Estimated by a model fitted to DFT

ferroelectric orthorhombic HfO$_{2}$, Ti substituting for Hf adjacent to Li substituting for Hf ($\mathrm{Ti_{Hf}}$–$\mathrm{Li_{Hf}}$)
functional: estimated HSE06
remark: shallow levels aren't counted
acceptor ionization energy (0/-1): 1.12 eV